Estimates for ideal, clean interfaces

crystal, method, remark, result
chromium monoboride (111) deposited on yttrium diboride (101̄1), surrogate r2SCAN+rVV10, -, work of separation per unit area 3.23 J/m^2
Mo(110) on WSi2(101) (molybdenum disilicide structure), surrogate r2SCAN+rVV10, "this method has passed no lab check, and failed one on pairs that react", interface separation energy 4.36 J/m^2
Fddd TiSi2(001) on Im-3m Li(110), surrogate r2SCAN+rVV10, -, work of separation per unit area 1.71 J/m^2
I4/m Nb5Te4(110) on I4/mmm TiGa3(101), surrogate r2SCAN+rVV10, -, work of separation per unit area 1.35 J/m^2
copper (111) deposited on holmium monosulfide (100), surrogate r2SCAN+rVV10, -, work of separation per unit area 1.71 J/m^2
LaCu₂ (0001) deposited on iron rhodium (111), surrogate r2SCAN+rVV10, -, work of separation per unit area 3.57 J/m^2
titanium dioxide (112) [I4₁/amd] deposited on erbium oxyselenide (011̄1), surrogate r2SCAN+rVV10, -, work of separation per unit area 0.85 J/m^2
Fm-3m GdSb(100) on P-3m1 TiSe2(0001), surrogate r2SCAN+rVV10, -, work of separation per unit area 1.22 J/m^2